Approximate values from a learned model for materials that may not exist (not simulated directly).

- chromium in iridium at 900 K: ML-DFT-r2SCAN segregation free energy at grain boundaries (ΔF_seg) -0.10 eV
- germanium in tungsten at 850 K: ML-DFT-r2SCAN segregation free energy at grain boundaries (ΔF_seg) -1.48 eV
- gallium in aluminum at 850 K: ML-DFT-r2SCAN segregation free energy at grain boundaries (ΔF_seg) -0.24 eV
- Tl in Ni at 900 K: ML-DFT-r2SCAN segregation free energy at grain boundaries (ΔF_seg) -0.96 eV
- thallium in ruthenium at 400 K: ML-DFT-r2SCAN segregation free energy at grain boundaries (ΔF_seg) -0.99 eV
- Mn in Cu at 800 K: ML-DFT-r2SCAN segregation free energy at grain boundaries (ΔF_seg) -0.23 eV
- bromine in rhodium at 700 K: ML-DFT-r2SCAN segregation free energy at grain boundaries (ΔF_seg) -1.38 eV
- zirconium in silver at 500 K: ML-DFT-r2SCAN segregation free energy at grain boundaries (ΔF_seg) -0.16 eV
- antimony in molybdenum at 800 K: ML-DFT-r2SCAN segregation free energy at grain boundaries (ΔF_seg) -1.09 eV
- oxygen in aluminum at 550 K: ML-DFT-r2SCAN segregation free energy at grain boundaries (ΔF_seg) -0.33 eV
- hydrogen in iridium at 750 K: ML-DFT-r2SCAN segregation free energy at grain boundaries (ΔF_seg) -0.55 eV
- strontium in platinum at 750 K: ML-DFT-r2SCAN segregation free energy at grain boundaries (ΔF_seg) -1.47 eV